Predictions of a model fitted to DFT for possibly hypothetical materials.

- two-layer Al3S4: ML-r²SCAN+rVV10 (remark: this method failed a lab check) work of separation 0.301 J/m²
- two-layer MgAl2Te4: ML-r²SCAN+rVV10 (remark: this method failed a lab check) work of separation 0.226 J/m²
- 2L-P (group 64): ML-r²SCAN+rVV10 (remark: this method failed a lab check) work of separation 0.374 J/m²
- bilayer WCu2Te4: ML-r²SCAN+rVV10 (remark: this method failed a lab check) work of separation 0.338 J/m²
- two-layer PdSeS: ML-r²SCAN+rVV10 (remark: this method failed a lab check) work of separation 0.413 J/m²
- two-layer YGaBr: ML-r²SCAN+rVV10 (remark: this method failed a lab check) work of separation 0.238 J/m²
- two-layer Ge3TeBr7: ML-r²SCAN+rVV10 (remark: this method failed a lab check) work of separation 0.210 J/m²
- two-layer Sb2Se3: ML-r²SCAN+rVV10 (remark: this method failed a lab check) work of separation 0.302 J/m²
- two-layer Bi4Te3S3: ML-r²SCAN+rVV10 (remark: this method failed a lab check) work of separation 0.283 J/m²
- bilayer WSSe: ML-r²SCAN+rVV10 (remark: this method failed a lab check) work of separation 0.353 J/m²
- bilayer SiV2: ML-r²SCAN+rVV10 (remark: this method failed a lab check) work of separation 0.409 J/m²
- two-layer Cu2S5: ML-r²SCAN+rVV10 (remark: this method failed a lab check) work of separation 0.432 J/m²
- two-layer CrTe3: ML-r²SCAN+rVV10 (remark: this method failed a lab check) work of separation 0.417 J/m²
- two-layer CdF(OH): ML-r²SCAN+rVV10 (remark: this method failed a lab check) work of separation 0.547 J/m²
- two-layer Mg2Tl2Se5: ML-r²SCAN+rVV10 (remark: this method failed a lab check) work of separation 0.284 J/m²
- bilayer YInI: ML-r²SCAN+rVV10 (remark: this method failed a lab check) work of separation 0.244 J/m²
- bilayer PdTeSe: ML-r²SCAN+rVV10 (remark: this method failed a lab check) work of separation 0.597 J/m²
- bilayer CoCl2: ML-r²SCAN+rVV10 (remark: this method failed a lab check) work of separation 0.207 J/m²
- two-layer NbTe4I: ML-r²SCAN+rVV10 (remark: this method failed a lab check) work of separation 0.284 J/m²
- two-layer Sb2SeS2: ML-r²SCAN+rVV10 (remark: this method failed a lab check) work of separation 0.287 J/m²
- two-layer GeS: ML-r²SCAN+rVV10 (remark: this method failed a lab check) work of separation 0.461 J/m²
- two-layer PbMo2Se2S2: ML-r²SCAN+rVV10 (remark: this method failed a lab check) work of separation 0.368 J/m²
- two-layer TiOSe: ML-r²SCAN+rVV10 (remark: this method failed a lab check) work of separation 0.317 J/m²
- bilayer Zr5Ti2Te4: ML-r²SCAN+rVV10 (remark: this method failed a lab check) work of separation 0.449 J/m²
- two-layer NbOSe2: ML-r²SCAN+rVV10 (remark: this method failed a lab check) work of separation 0.333 J/m²
- two-layer CoSb2O3Br2: ML-r²SCAN+rVV10 (remark: this method failed a lab check) work of separation 0.251 J/m²
- bilayer CuSe2Cl: ML-r²SCAN+rVV10 (remark: this method failed a lab check) work of separation 0.284 J/m²
- two-layer AgC2Cd2O6F6: ML-r²SCAN+rVV10 (remark: this method failed a lab check) work of separation 0.301 J/m²
- bilayer Mg2Rh2S5: ML-r²SCAN+rVV10 (remark: this method failed a lab check) work of separation 0.359 J/m²
- bilayer Al2Se5: ML-r²SCAN+rVV10 (remark: this method failed a lab check) work of separation 0.269 J/m²
- bilayer TlSb2S4Cl: ML-r²SCAN+rVV10 (remark: this method failed a lab check) work of separation 0.377 J/m²
- bilayer Re3S4I: ML-r²SCAN+rVV10 (remark: this method failed a lab check) work of separation 0.318 J/m²